These calculated values have been blurred a little, so none is exact

{"compound": "tetragonal SrTiO3", "system": "vacancy on the Sr site", "method": "approximate HSE06", "remark": "sensitive to the host's soft mode; the perfect host can distort, which the reference lacks; the host may rearrange around v_Sr(0)", "transition level above valence band (0/-2) [eV]": 0.19}
{"compound": "In0.5Ga0.5As, with In and Ga in alternate (001) planes (the real alloy is mostly random)", "system": "Si on Ga's site next to a vacancy of As", "method": "approximate HSE06", "ε(+1/0) − E_V [eV]": 0.76}
{"compound": "α-Al2O3", "space_group": "R-3c", "system": "Zr-on-Al substitution directly beside N on the O sublattice", "method": "approximate HSE06", "remark": "N_O–Zr_Al(+4) may not be converged; the host may rearrange around N_O–Zr_Al(+4)", "+4/+2 charge-state transition energy above the VBM [eV]": 0.89}
{"compound": "4H-SiC", "system": "interstitial C and interstitial F on neighbouring sites", "method": "approximate HSE06", "remark": "the host may rearrange around C_i–F_i(+1); the host may rearrange around C_i–F_i(0)", "+1/0 thermodynamic level (from VBM) [eV]": 2.17}